Estimated by a model fitted to DFT

{"compound": "rhombohedral Li1 O3 Ta1", "space_group": "R3c, No. 161", "system": "Pt diffusing interstitially, rhombohedral, q = 0", "method": "estimated DFT-r2SCAN", "migration barrier [eV]": 1.29}
{"compound": "diamond cubic Si", "space_group": "Fd-3m, No. 227", "system": "Ag–In defect pair (Ag_{Si}–In_{Si})", "method": "surrogate DFT-HSE06", "binding energy of the complex (isolated defects minus complex) for (Ag_{Si}–In_{Si})^{+1} from Ag_{Si}^{+1} + In_{Si}^{0} [eV]": 1.41}